Estimates from a network trained on simulations for possibly hypothetical materials (not first-principles results):

We ran an ML model of a learned potential on amorphous Si9Ge2Se82S7 and found that its density is 3.67 g cm⁻³.

We ran an ML model of a learned potential on amorphous SiLaON (31.5 at.% Si, 4.7 at.% La, 51 at.% O and 12.8 at.% N) and found that its density is 3.00 g cm⁻³.

We ran an ML model of a learned potential on amorphous Si-Mg-Y-O (cation ratio Si:Mg:Y = 83:14:3) and found that its density is 2.34 g cm⁻³.

We ran an ML model of a learned potential on amorphous aluminum lanthanum yttrium silicon oxide (Al₀.₇₂La₀.₁₃Y₀.₀₉Si₀.₀₆O₁.₅₃) and found that its density is 3.69 g cm⁻³.

When amorphous Ga-Se-Ge-Te (32 at.% Se, 12 at.% Ge and 12 at.% Te, balance Ga) is calculated with an ML model of a learned potential, the density is 4.80 g cm⁻³.

When amorphous Si61Ti30Y9 oxynitride with 26% N is calculated with an ML model of a learned potential, the density is 3.21 g cm⁻³.

We ran an ML model of a learned potential on amorphous Sb82Ta18 oxide and found that its density is 4.88 g cm⁻³.

When amorphous Te-As-Al-Sb-Se (24 at.% As, 24 at.% Al, 9 at.% Sb and 7 at.% Se, balance Te) is calculated with an ML model of a learned potential, the density is 4.84 g cm⁻³.